Learned estimates of DFT results (not calculations).

ordered Ca0.5Ba0.5O (space group P3121), neutral vacant O site (Va(O)), μ_O at the O-rich limit by ML-r2SCAN => defect formation energy 6.24 eV
ZrIn3 (space group I4/mmm), neutral vacant Zr site (Va(Zr)), μ_Zr at the Zr-rich limit by ML-r2SCAN => defect formation energy 1.76 eV
NiMoO4 (space group P2/c), neutral vacant O site (Va(O)), μ_O at the O-rich limit by ML-r2SCAN+U => defect formation energy 4.15 eV
IrAg2Bi3 (space group Cmmm), neutral vacant Bi site (Va(Bi)), μ_Bi at the Bi-rich limit by ML-r2SCAN => defect formation energy 1.02 eV
Ti8Cr9N10 (space group P4/mmm), neutral vacant N site (Va(N)), μ_N at the N-rich limit by ML-r2SCAN => defect formation energy 2.13 eV
Ba4Ni2P2Se3 (space group R-3m), neutral vacant Se site (Va(Se)), μ_Se at the Se-rich limit by ML-r2SCAN => defect formation energy 4.25 eV
Ac2Ti2O7 (space group Fd-3m), neutral O vacancy, O-rich by ML-r2SCAN => defect formation energy 5.74 eV
Ni5Rh6Zn (space group Immm), neutral vacant Zn site (Va(Zn)), μ_Zn at the Zn-rich limit by ML-r2SCAN => defect formation energy 2.31 eV